Machine-learning estimates for possibly hypothetical materials (not first-principles results)

ML-r2SCAN+rVV10 gives AuCdCsS2 [Pcca, No. 54] an estimated rate of change of the minimum vertical gap with the natural logarithm of volume of 0.70 eV.
ML-r2SCAN+rVV10 gives Sn2Li2Se3 [C2/c, No. 15] an estimated rate of change of the minimum vertical gap with the natural logarithm of volume of 3.11 eV.